Estimates, from a fitted model

ML-estimated energy gap [eV]
YPrS3 (yttrium praseodymium sulfide): 2.3
Cs0.2Rb0.8Eu0.89Cl3 (cesium rubidium europium chloride) (I4/m): 3.0
La1.8Sb0.2Se3: 1.6
Na2In2SnS6 (sodium indium tin sulfide): 2.6
Ge1 S3 Tl2 (Cc): 2.1
C12HBr10N: 2.4
B0.012Al0.988As: 2.1
Li3 P1 S3: 3.6
Cu2 Ge1 Sb2 Se6: 1.1
As2 Ni1 S4: 1.3
CsScZnTe3 (cesium scandium zinc telluride): 1.4
La1 Mg1 O1 P1: 2.1
As4 Er2 S16 Sn3: 1.8
Cu0.6Mn1.4O3 (copper manganese oxide): 1.0
LiTa0.15Nb0.85O3 (lithium tantalum niobium oxide): 3.9
BTa0.94Nb0.06O4: 4.9
Cl4 Cr3 Ho1 O12: 2.3
Ag6 As1 Cl1 S5: 1.5
CoCdSe2 (cobalt cadmium selenide): 1.4
CsSnCl0.4Br2.6: 1.9
Ti3Mn2O8 (titanium manganese oxide): 2.2
RbGaH4 (rubidium gallium hydride): 6.0
AlInS3 (aluminum indium sulfide): 2.8
TlBr0.2I0.8: 2.6